ML estimates for materials that may not exist (not first-principles results).

Antimony-site tin in LuSbBr₃ (P3̄) was studied in an ML model of the study of a defect (r2SCAN+rVV10, against HSE06's band edges) (remark: further charges may be stable), where its defect formation energy for a midgap Fermi level, minimized over the allowed atomic chemical potentials equals 0.45 eV.

Sn3Au3Al2 (P-62m) was studied in ML-r2SCAN, where its plasma frequency equals 5.76 eV.

Within an ML model of a learned potential, amorphous Si₀.₆₇Sc₀.₁₅La₀.₁Al₀.₀₈O₁.₀₉₆N₀.₄₉₃ is found to have a density of 3.27 g/cm3.

Within ML-HSE06, the (101) surface of NaInP2O7 (P21) (from the bulk band edges) is found to have a VBM depth below vacuum of 8.84 eV.

Within ML-r2SCAN+rVV10, Cu(C₄H₄N₂)(SCN) (P2₁) is found to have a bulk modulus B of 18.3 GPa.

Pm-3m CsAu(110) on Pm-3m Sr3SnO(100) was studied in ML-r2SCAN+rVV10 (remark: this method failed a lab check), where its work of separation (WoS) equals 0.84 J/m².

Within ML-r2SCAN, Mg₂HgTe₃ (F4̄3m) is found to have an orientation-averaged linear expansion coefficient α(300 K) of 5.3 ppm/°C.

Arsenic-site carbon in lithium hexafluoroarsenate(V) (R3̄) (in the growth regime where the defect forms most readily) was studied in ML-r2SCAN with HSE06 band edges (remark: further charges may be stable), where its defect formation energy at mid-gap equals 1.54 eV.

CaGa₂P₂ (P6₃/mmc) was studied in ML-r2SCAN, where its G-modulus equals 53 GPa.

scandium monoselenide (100) [Fm3̄m] deposited on TbMg(110) [Pm3̄m] was studied in ML-r2SCAN+rVV10 (remark: this method failed a lab check), where its work of separation (WoS) equals 1.44 J/m².

Within ML-r2SCAN, a neutral Sc vacancy in ScAu2In2 (Pmmn) (Sc-rich) is found to have a formation enthalpy of 2.57 eV.

Na5Mg5Sb3P2S15 (P-1) was studied in ML-r2SCAN+rVV10, where its effective mass of holes equals 2.79 m_e.

Interstitial S in AgAuAl2S4 (I-42m) (in the growth that favours it most) was studied in ML-r2SCAN with HSE06 band edges (remark: further charges may be stable), where its defect formation energy at mid-gap equals 1.55 eV.

Within ML-r2SCAN, LaAlS₃ (P2/c) (300 K) is found to have a lattice thermal conductivity without isotope scattering of 1.62 W/mK.

Within ML-r2SCAN, Mo₆₉Cu₂₄Si₇ glass (remark: a learned potential made the glass) is found to have a density of 9.42 g/cm3.

a CsYNi₄P₄(110) slab (Cmmm) was studied in ML-RPBE, where its DFT (RPBE) adsorption energy for N* equals 0.07 eV.

Within ML-r2SCAN with HSE06 band edges, IrGe on AlGaN2(10-10) (remark: this method failed a lab check) is found to have an electron barrier height of 1.95 eV.

a two-layer NiBr₂ slab was studied in ML-r2SCAN+rVV10 (remark: this method failed a lab check), where its reversible work of separation per unit interface area equals 0.220 J/m².

Rb₂GaSiP (P2₁/m) was studied in ML-r2SCAN+rVV10, where its plasma frequency equals 1.82 eV.

Within ML-r2SCAN, the dilute limit of Mn doping in metallic silver is found to have an enthalpy of solution from the pure element of 0.21 eV.

Within ML-r2SCAN+D3, amorphous Ge₂₂Si₁₃As₁₁Se₅₄ (remark: a learned potential made the glass) is found to have a ΔE_f of -0.20 eV per atom.

Within ML-r2SCAN with HSE06's shift, amorphous Zr95Si5 oxide (remark: a learned potential made the glass; this method failed a lab check) is found to have an estimated Tauc gap of 5.09 eV.

amorphous Ge₂₆As₁₅Sb₁₆Te₄₃ was studied in ML-r2SCAN (remark: a learned potential made the glass), where its ε_s equals 30.8.

Ba₂ZnMoN₄ (Pmmn) was studied in ML-r2SCAN, where its effective mass of holes equals 1.48 m_e.

Within ML-r2SCAN+rVV10 with HSE06 band edges, monolayer BiOI on Os(10-10) (remark: this method failed a lab check) is found to have an electron barrier height of -0.44 eV.

CoGa₈(BF₄)₇F₄ (Cmme) was studied in ML-HSE06, where its estimated band gap E_g equals 2.28 eV.

a niobium-germanium contact on InAlAs₂(001) was studied in ML-r2SCAN, where its interfacial energy γ equals 0.49 J/m².

The interchange of one Ga atom and one Bi atom in Zr₃PtGa₃Bi₂ (P6̄2m) (charge: 0) was studied in ML-r2SCAN, where its close anti-site pair energy equals 0.41 eV.

Within ML-r2SCAN+rVV10, amorphous Ga90P10 oxide (remark: a learned potential made the glass) is found to have an energy of formation of -2.07 eV per atom.

Within ML-r2SCAN, amorphous 90.7TiO₂·6.6La₂O₃·2.7Nb₂O₅ (remark: a learned potential made the glass) is found to have an ε_s of 31.2.

digallium pentatelluride (101) [I4/m] on a calcium bromide (100) [Pnnm] substrate was studied in ML-r2SCAN+rVV10 with HSE06 band edges, where its VBO (Ga₂Te₅ − CaBr₂) equals 2.11 eV.

Within ML-r2SCAN+D3, amorphous Si₁₀As₁₆Se₄₉S₂₅ (remark: a learned potential made the glass) is found to have a ΔE_f of -0.14 eV per atom.